# Neural-network predictions for known or invented materials (not simulated directly)

ML-r²SCAN+rVV10 gives the TaC(100)/ML ZrNCl junction a rigid work of separation of 0.70 J m-2.

ML-r²SCAN+rVV10 predicts that the ZrSiS/ML WSSe (S side down) junction has a rigid work of separation of 0.30 J m-2.

ML-r²SCAN+rVV10 predicts that the IrTe2/ML WSSe (S side down) junction has a rigid work of separation of 0.31 J m-2.

ML-r²SCAN+rVV10 gives monolayer HfS2 on Rh(100) a rigid work of separation of 2.02 J m-2.